Machine-learning estimates, not calculations

Q: What does ML-predicted DFT-HSE06 give for the Co–I complex (Co(i)–I(O)) in monoclinic hafnium oxide [P2_1/c]?
A: The binding energy Eb for neutral pair from neutral constituents (isolated defects minus complex) is 0.97 eV.

Task: estimate the ML-DFT-HSE06 result for the Be–O complex (Be(i)–O(As)) in zincblende gallium arsenide [F-43m].
Answer: binding energy Eb for O(As)′ + Be(i)^{••} → (O(As)–Be(i))^{•} (isolated defects minus complex) 1.91 eV

Task: estimate the ML-predicted DFT-HSE06 result for the Fe–Fe complex (Fe(i)–Fe(i)) in diamond cubic silicon [Fd-3m] (remark: shallow levels aren't counted).
Answer: double donor level (2+/1+) above Ev 0.39 eV

Task: estimate the estimated DFT-r2SCAN result for P(i) diffusion in diamond-cubic germanium [Fd-3m] (q=+1).
Answer: migration barrier 0.53 eV

Task: estimate the ML-estimated DFT-HSE06 result for the Ni–N complex (Ni(i)–N(i)) in bixbyite indium oxide.
Answer: binding energy Eb for N(i)^{••} + Ni(i)^{••} → (N(i)–Ni(i))^{••••} (isolated defects minus complex) -1.35 eV

Task: estimate the ML-estimated DFT-HSE06 result for the Ti–Re complex (Ti(Zr)–Re(Hf)) in HZO [Pc] (long-range-ordered alloy).
Answer: binding energy Eb for neutral pair from neutral constituents (isolated defects minus complex) 0.22 eV

Q: What does ML-estimated DFT-HSE06 give for Sn on Al's site next to a vacancy of Al in wurtzite AlN [P63mc]?
A: The binding energy Eb for neutral pair from neutral constituents (isolated defects minus complex) is 3.72 eV.

Task: estimate the ML-estimated DFT-HSE06 result for the Ni–Cr complex (Ni(i)–Cr(i)) in B1 magnesium oxide (remark: shallow levels aren't counted).
Answer: triple donor level (3+/2+) below Ec 4.01 eV

Q: What does surrogate DFT-HSE06 give for the Te–Sn complex (Te(C)–Sn(C)) in diamond (carbon)?
A: The binding energy Eb for Sn(C)^{×} + Te(C)^{×} → (Sn(C)–Te(C))^{×} (isolated defects minus complex) is -1.21 eV.

Task: estimate the ML-DFT-HSE06 result for the Cu–C complex (Cu(C)–C(Si)) in 4H-silicon carbide.
Answer: binding energy Eb for neutral pair from neutral constituents (isolated defects minus complex) 2.08 eV

Task: estimate the surrogate DFT-HSE06 result for the Cr–Fe complex (Cr(i)–Fe(Ga)) in monoclinic gallium oxide.
Answer: binding energy Eb for Fe(Ga)^{×} + Cr(i)^{•••} → (Fe(Ga)–Cr(i))^{•••} (isolated defects minus complex) 0.08 eV

Q: What does ML-estimated DFT-HSE06 give for the Ta–Na complex (Ta(W)–Na(W)) in 2H-tungsten diselenide [P6_3/mmc]?
A: The binding energy Eb for Na(W)^{•} + Ta(W)′ + h⁺ → (Na(W)–Ta(W))^{•} (isolated defects minus complex) is 0.81 eV.

Task: estimate the estimated DFT-HSE06 result for the F–Fe complex (F(i)–Fe(Zr)) in baddeleyite (zirconia).
Answer: binding energy Eb for EF at midgap (isolated defects minus complex) -0.06 eV

Task: estimate the estimated DFT-HSE06 result for the Mg–In complex (Mg(Ti)–In(Ti)) in tetragonal strontium titanate [I4/mcm].
Answer: binding energy Eb for In(Ti)′ + Mg(Ti)^{×} + h⁺ → (In(Ti)–Mg(Ti))^{×} (isolated defects minus complex) 0.27 eV

Q: What does surrogate DFT-HSE06 give for the Y–S complex (Y(Ga)–S(N)) in wurtzite gallium nitride [P6_3mc]?
A: The binding energy Eb for neutral pair from neutral constituents (isolated defects minus complex) is -0.15 eV.

Task: estimate the estimated DFT-HSE06 result for the O–B complex (O(i)–B(Si)) in sinoite (disilicon dinitride oxide).
Answer: binding energy Eb for EF at the CBM (isolated defects minus complex) -1.23 eV

Task: estimate the estimated DFT-HSE06 result for the P–Hf complex (P(B)–Hf(B)) in cubic boron arsenide [F-43m].
Answer: binding energy Eb for Hf(B)^{•} + P(B)^{••} → (Hf(B)–P(B))^{•••} (isolated defects minus complex) -0.78 eV

Task: estimate the surrogate DFT-HSE06 result for the Te–Be complex (Te(O)–Be(Ge)) in rutile germanium dioxide.
Answer: binding energy Eb for Be(Ge)^{×} + Te(O)^{••} → (Be(Ge)–Te(O))^{••} (isolated defects minus complex) 4.37 eV

Task: estimate the ML-predicted DFT-HSE06 result for the C–Be complex (C(O)–Be(Sn)) in alpha-tin monoxide [P4/nmm] (remark: shallow levels aren't counted).
Answer: transition level (4+/3+) above Ev 0.14 eV

Task: estimate the ML-DFT-HSE06 result for C on Ca's site next to Zn on Ca's site in CaF2 [Fm-3m] (remark: shallow levels aren't counted).
Answer: triple donor level (3+/2+) below Ec 8.66 eV

Q: What does ML-estimated DFT-HSE06 give for F on S's site next to Sc on W's site in 2H-WS2 [P63/mmc]?
A: The binding energy Eb for F(S)^{×} + Sc(W)′′ → (F(S)–Sc(W))′′ (isolated defects minus complex) is 1.22 eV.

Task: estimate the surrogate DFT-HSE06 result for the Ca–B complex (Ca(Si)–B(Si)) in quartz (silica) [P3_221].
Answer: binding energy Eb for B(Si)^{×} + Ca(Si)^{•} → (B(Si)–Ca(Si))^{•} (isolated defects minus complex) 2.09 eV

Q: What does ML-DFT-HSE06 give for Ta(i) diffusion in rutile tin dioxide [P4_2/mnm] (q=+1)?
A: The migration barrier is 1.51 eV.

Task: estimate the ML-predicted DFT-HSE06 result for the Nb–Mg complex (Nb(Ti)–Mg(Ti)) in rutile titanium dioxide.
Answer: binding energy Eb for Mg(Ti)′′ + Nb(Ti)^{•} → (Mg(Ti)–Nb(Ti))′ (isolated defects minus complex) 0.12 eV

Q: What does ML-predicted DFT-HSE06 give for the Zr–Ti complex (Zr(La)–Ti(La)) in hexagonal lanthanum oxide?
A: The binding energy Eb for Ti(La)′ + Zr(La)′ → (Ti(La)–Zr(La))′′ (isolated defects minus complex) is 0.28 eV.

Q: What does estimated DFT-HSE06 give for the Sc–Mg complex (Sc(Zn)–Mg(Zn)) in cubic zinc telluride?
A: The binding energy Eb for neutral pair from neutral constituents (isolated defects minus complex) is 0.06 eV.

Task: estimate the surrogate DFT-HSE06 result for the Ge–C complex (Ge(B)–C(B)) in hexagonal boron nitride (remark: shallow levels aren't counted).
Answer: double acceptor level (1-/2-) above Ev 5.38 eV

Task: estimate the ML-DFT-HSE06 result for the N–Ba complex (N(S)–Ba(Mo)) in 2H-molybdenum disulfide [P6_3/mmc].
Answer: binding energy Eb for Ba(Mo)′′ + N(S)′ → (Ba(Mo)–N(S))′′′ (isolated defects minus complex) -0.36 eV

Q: What does surrogate DFT-HSE06 give for As on In's site next to Ga on In's site in zinc-blende InP [F-43m]?
A: The binding energy Eb for EF at the CBM (isolated defects minus complex) is 0.05 eV.